Approximate values from a learned model for real and hypothetical materials (not calculations)

[ML-DFT (r2SCAN)] InGeNbO6 (P4_2nm, No. 102), at 300 K: isotopically pure lattice thermal conductivity = 10.7 W/m·K
[ML-r2SCAN+U] Mg2Ti2Si6Ni2O19 (P2_1, No. 4), at 300 K: isotopically pure lattice thermal conductivity = 5.1 W/m·K
[ML-DFT (r2SCAN)] HgBe4Te4S (R3m), temperature: 300: direction-averaged phonon thermal conductivity of the isotopically pure crystal at 300 K from the Boltzmann transport equation with r2SCAN = 6.7 W/m·K
[ML-DFT (r2SCAN)] KNa2PO4 (P-42_1c, No. 114): direction-averaged phonon thermal conductivity of the isotopically pure crystal at 300 K from the Boltzmann transport equation with r2SCAN = 1.32 W/m·K
[ML-DFT (r2SCAN)] CdSb2O6 (Pbam, No. 55): direction-averaged phonon thermal conductivity of the isotopically pure crystal at 300 K from the Boltzmann transport equation with r2SCAN = 10.5 W/m·K
[ML-DFT (r2SCAN)] Y3O4F (R-3m, No. 166), temperature: 300: direction-averaged phonon thermal conductivity of the isotopically pure crystal at 300 K from the Boltzmann transport equation with r2SCAN = 3.5 W/m·K
[ML-r2SCAN+U] Ba3Sr6Ga10Ni4O28 (I4/mmm, No. 139), at 300 K: isotopically pure lattice thermal conductivity = 2.29 W/m·K
[ML-DFT (r2SCAN)] KNaLiTe3As3 (P-3), at 300 K: isotopically pure lattice thermal conductivity = 0.47 W/m·K